- a-Ta0.4Al0.34Si0.26O2.03: ML-DFT-r2SCAN (remark: a learned potential made the glass) formation energy per atom -3.0 eV atom⁻¹
- HfW2 contact on BP (001): ML-r²SCAN with HSE06 band edges (remark: this method failed a lab check) electron Schottky barrier 0.9 eV
- Ba3MgOSb2 (P4/mmm), (110) surface, from the bulk band edges: ML-DFT-r2SCAN IP 2.5 eV
- RhPt2Bi4 (C2/m), (31-2) surface: ML-RPBE ΔE_CO* (RPBE) -1.1 eV